Pd5Pt6Al in Cmmm by ML-r²SCAN => atomization energy per atom 5.15 eV per atom
Rb<sub>3</sub>Na<sub>4</sub>Al<sub>8</sub>TlTe<sub>16</sub> in Pnma by ML-r2SCAN+rVV10 => density of states effective mass of holes 2.81 m_e
Ga<sub>23</sub>C<sub>18</sub>N<sub>23</sub> in Cm by ML-HSE06 => predicted direct gap E<sub>g</sub>^dir 2.05 eV
C<sub>18</sub>H<sub>26</sub>N<sub>4</sub>O<sub>12</sub>Pd in P-1 by ML-r2SCAN+SOC => r2SCAN band gap with spin-orbit coupling 2.43 eV
SrPd3Ga in Imma by ML-r²SCAN => minimum principal-axis bare plasma energy ħω_p,min 3.54 eV
zirconium gallium antimonide Zr<sub>5</sub>GaSb<sub>3</sub> in P6<sub>3</sub>/mcm by ML-r²SCAN => Im ε<sub>inter</sub> at ħω = 1.25 eV 32.6
Cs<sub>4</sub>GeS<sub>4</sub> in Cc by ML-r2SCAN+rVV10 => predicted direct gap E<sub>g</sub>^dir 3.02 eV
intermetallic YAuZn in P-62m by ML-r²SCAN => Debye temperature 215 K
C<sub>5</sub>H<sub>5</sub>Br<sub>2</sub>N<sub>3</sub> in Pbcn by ML-r2SCAN+rVV10 => m*<sub>DOS</sub> (electrons) 5.3 m_e
europium iron fluoride EuFe<sub>2</sub>F<sub>10</sub> in Pc by ML-r2SCAN+U and HSE06 => square of the maximum thickness-mode electromechanical coupling factor 2.17 %
K<sub>2</sub>NpO<sub>2</sub>Cl<sub>4</sub> in C2/m by ML-r2SCAN+rVV10 => energy of the next conduction band above the lowest one 0.27 eV
tetragonal SrGaAlSe₄ in P4/nbm by ML-r2SCAN+rVV10 and r2SCAN => effective mass of the hole polaron 1.24 m_e
intermetallic CaNiGa<sub>9</sub> in P6<sub>3</sub>/mmc by ML-r²SCAN => Im ε<sub>inter</sub> at ħω = 2 eV 37.6
ScIn<sub>3</sub>/AlP(001) by ML-r2SCAN with HSE06 band edges (remark: this method failed a lab check) => Schottky barrier to the valence band 1.97 eV
intermetallic CrWMn<sub>4</sub> in F-43m by ML-r²SCAN => atomization energy per atom 3.84 eV per atom
Cu20H20MnN6O10 in P-1 by ML-r2SCAN+rVV10 => predicted direct gap E<sub>g</sub>^dir 0.58 eV
Zr2Re(CN)6 in P-31m by ML-r²SCAN => V/N 16.4 Å³/atom
Lu3AlO6 in P21/m, at 300 K by ML-r²SCAN => phonon frequency below which 90% of the heat is carried 159 cm^-1
Ba3NaSr2Li2Bi4 in P21/c by ML-r2SCAN+rVV10 => energy separation ΔE to the next valence band 0.018 eV
HgTeCl in C2/m by ML-HSE06 => predicted direct gap E<sub>g</sub>,dir with spin-orbit coupling included 1.47 eV
Hg3Se2F2 in I213 by ML-r²SCAN => vibrational Helmholtz free energy at 600 K -239 meV/atom
CsNaZn2P2 in P-3m1 by ML-r2SCAN shifted to the HSE06 gap => n<sub>o</sub>(589 nm) 3.39
intermetallic Ta<sub>2</sub>MoSc in P4/mmm by ML-r²SCAN => electronic density of states at the Fermi level N(E<sub>F</sub>) 0.98 per eV per atom
francium zinc selenide Fr<sub>2</sub>Zn<sub>2</sub>Se<sub>3</sub> in C2/m by ML-r2SCAN+rVV10 => predicted direct gap E<sub>g</sub>,dir with spin-orbit coupling included 1.53 eV